Estimates, from a fitted model

Each compound, then its ML-estimated thermal conductivity [W/(cm K)]
Cd0.39Zn0.61Se = 0.0312
Ba2SiH4C = 0.0180
FeCoO3 = 0.111
cesium rubidium gallium arsenide Cs6Rb3GaAs4 = 0.00415
sodium bismuth telluride Na9BiTe6 = 0.0066
Tm2Hg2Ru2O9 = 0.0234
terbium cesium selenide TbCsSe2 = 0.0158
LiI0.95Br0.05O3 = 0.0102
CsCoPdF5 = 0.0160
potassium yttrium chloride KYCl4 = 0.0140
SiC0.94N0.06 = 1.03
I2O7 = 0.056
As2SnO6 (Cc, no. 9) = 0.0453
TiSiS4 = 0.0233
rubidium zinc chloride RbZnCl3 = 0.0072
terbium ruthenium oxide TbRuO3 = 0.0378
NaAlGe3O8 = 0.0273
lead tin sulfide Pb0.81Sn0.19S = 0.0070
Dy3S12Y5 = 0.0169
ErCuSiSb3 = 0.121
Ga-Nd-Ni compound GaNdNi = 0.083
Sr2TbTeO6 = 0.0222
Ca2AgSbO4 = 0.0226
rubidium cesium iodide RbCs2I3 = 0.0079